Compound, Theory, Remark, Result
ZnSTe (93.75% Te)/HgCdSe (12.5% Hg) on a (001) In0.4375Ga0.5625As substrate, ML-HSE06 + spin-orbit coupling, this method failed a lab check, Ec(Hg0.125Cd0.875Se) - Ec(ZnS0.0625Te0.9375) -1.6 eV
AlSb/In0.25Al0.1875Ga0.5625P on a (110) Ge substrate, ML-HSE06 + spin-orbit coupling, this method failed a lab check, Ec(In0.25Al0.1875Ga0.5625P) - Ec(AlSb) 0.5 eV
SiGe (93.75% Ge)/SiGe (25% Ge) on a (110) Si0.75Ge0.25 substrate, ML-HSE06 + spin-orbit coupling, this method failed a lab check, Ec(Si0.75Ge0.25) - Ec(Si0.0625Ge0.9375) -0.2 eV
InAlAs (18.75% In)/In0.9375Ga0.0625As0.5625P0.4375 on a (001) InP substrate, ML-HSE06 + spin-orbit coupling, this method failed a lab check, Ec(In0.9375Ga0.0625As0.5625P0.4375) - Ec(In0.1875Al0.8125As) -0.7 eV
GeSn (3.125% Sn)/SiGe (53.125% Ge) on a (001) Si substrate, ML-HSE06 + spin-orbit coupling, this method failed a lab check, Ec(Si0.46875Ge0.53125) - Ec(Ge0.96875Sn0.03125) -0.2 eV
In0.375Al0.1875Ga0.4375As0.5625Sb0.4375/GaSb on a (110) InAs substrate, ML-HSE06 + spin-orbit coupling, this method failed a lab check, Ec(GaSb) - Ec(In0.375Al0.1875Ga0.4375As0.5625Sb0.4375) 0.5 eV
SiGe (87.5% Ge)/AlAs on a (001) ZnTe substrate, ML-HSE06 + spin-orbit coupling, this method failed a lab check, Ec(AlAs) - Ec(Si0.125Ge0.875) 0.5 eV
ZnS0.25Se0.5625Te0.1875/InAlP (31.25% In) on a (001) GaAs0.8125P0.1875 substrate, ML-HSE06 + spin-orbit coupling, this method failed a lab check, Ec(In0.3125Al0.6875P) - Ec(ZnS0.25Se0.5625Te0.1875) -0.1 eV